Estimated by a model fitted to DFT

formula  theory  remark  result
tetragonal Cu2ZnGeSe4(101) covered by TiSi2(021) [Cmcm]  surrogate r²SCAN+rVV10  this method failed a lab check: work of separation  work of interfacial separation 1.24 J m-2
rhombohedral Bi2Te2Se(0001) covered by tetragonal Tb2O2Te(103)  surrogate r²SCAN+rVV10  -  work of interfacial separation 0.38 J m-2
P4/mbm Ta3B2(110) on I-4 BAsO4(100)  surrogate r²SCAN+rVV10  this method failed a lab check: work of separation  work of interfacial separation 4.03 J m-2
orthorhombic CuSe2(010) covered by orthorhombic Ni2Si(001)  surrogate r²SCAN+rVV10  -  work of interfacial separation 2.26 J m-2
RuAl(110) on Sc2Si2O7(110) (thortveitite structure)  surrogate r²SCAN+rVV10  this method failed a lab check: a work of adhesion's change between two substrates  work of separation (WoS) 1.1 J m-2
cubic ZrO2(110) covered by tetragonal TaAs(103)  surrogate r²SCAN+rVV10  this method failed a lab check: work of separation  work of interfacial separation 1.21 J m-2
Ce(001) bonded to HfN(001) (rock salt type)  surrogate r²SCAN+rVV10  this method has passed no lab check, and failed one on pairs that react  work of separation (WoS) 2.4 J m-2
Im-3m W(100) on Pm-3m TbHg(110)  surrogate r²SCAN+rVV10  -  work of interfacial separation 3.46 J m-2